crystal	space group	case	functional	remark	result
YAl2	I4/mmm	neutral Al monovacancy, Al-rich	ML-r2SCAN meta-GGA	-	ΔEf 1.41 eV
wolframite-type GaNbO4	-	H at an interstitial site	an ML model of the study of a defect (r2SCAN, against HSE06's band edges, with one trapped carrier's self-interaction removed)	further charges may be stable	defect formation energy (DFE) with EF at the center of the band gap, under defect-favoring growth conditions -0.16 eV
BaGe3SbPt	Pc	-	ML-r2SCAN meta-GGA	-	modulus of rigidity (G) 33.6 GPa
Ti10NiBi6Au	P1	-	ML-r2SCAN+rVV10	-	modulus of rigidity (G) 47.6 GPa
TlBiCdBr6	P-31c	-	ML-r2SCAN+rVV10	-	hole effective mass 0.96 m_e
crystalline Ta3Ir on a-ZrO2	-	-	ML-r2SCAN meta-GGA	a learned potential made the glass	unrelaxed work of separation 3.86 J/m²
CrIr6Ga5	Pmm2	-	ML-r2SCAN meta-GGA	-	ΔEf -0.41 eV atom⁻¹
Mn2P2O7	P21/c	-	ML-r2SCAN+U and HSE06	-	static εr 9.2
amorphous Si71H29 (at.%, 1.882 g/cm3)	-	-	ML-r2SCAN meta-GGA	a learned potential made the glass	low-frequency dielectric constant 10.8
YGG (Y3Ga5O12)	-	Ag substituting for Y	ML-DD-RSH-CAM	further charges may be stable	acceptor level (0/-) above Ev 2.63 eV
(102) YSnGa5 surface	P4/mmm	-	ML-r2SCAN meta-GGA	-	workfunction 4.05 eV
amorphous La51Al25Si24 oxide	-	-	an ML model of a learned potential	-	mass per unit volume 4.75 g/cc